Al0.5Ba0.5O1.07N0.12/4H-SiC interface by ML-r2SCAN with hybrid band edges (remark: a learned potential made the glass; this method failed a lab check) -> E_c(Al0.5Ba0.5O1.07N0.12) - E_c(4H-SiC) 0.47 eV
NbRu(111) on GaAs(110) by ML-r2SCAN+rVV10 with HSE06 band edges (remark: this method failed a lab check) -> n-type SBH 0.68 eV
Bi(0001)/YAlO3(001) (orthorhombic perovskite structure) by ML-r2SCAN+rVV10 with HSE06 band edges -> n-type SBH 3.82 eV
1L MoSi2N4 contacted by TiTe2 by ML-r2SCAN+rVV10 -> unrelaxed interfacial cleavage energy 0.28 J m-2
La2ZnCoO6 (space group R-3, rhombohedral), neutral zinc-site vacancy, μ_Zn at the Zn-rich limit by ML-r²SCAN -> ΔE_f 4.95 eV
interface of Ga0.875In0.125As with Al0.375In0.625As, pseudomorphic on Ge(110) by ML-HSE06 with spin–orbit coupling (remark: this method failed a lab check) -> E_c(In0.625Al0.375As) - E_c(In0.125Ga0.875As) 0.00 eV
UZr2S (space group P42/n), (211) surface by ML-r²SCAN -> work function φ 3.31 eV
F-43m CdS(110) on Pa-3 MgSe2(100) by ML-r2SCAN+rVV10 with HSE06 band edges -> E_v(CdS) - E_v(MgSe2) -0.59 eV
NaSb (space group Cmcm) by ML-HSE06+D3 -> predicted band gap 0.05 eV
SrY2Ge4O12 (space group P4/nbm, tetragonal), strontium antisite on the germanium site by ML-r2SCAN with HSE06 band edges (remark: further charges may be stable) -> transition level ε(0/-1) measured from the VBM 1.82 eV
KAgMnI4 (space group I-4, tetragonal) by ML-r2SCAN+U+rVV10 (remark: without LO-TO splitting) -> top zone-centre optical mode 182 cm⁻¹
amorphous (In2O3)0.37(WO3)0.397(HfO2)0.233 by ML-r2SCAN with HSE06's shift (remark: a learned potential made the glass; this method failed a lab check) -> predicted E_g (Tauc) 3.82 eV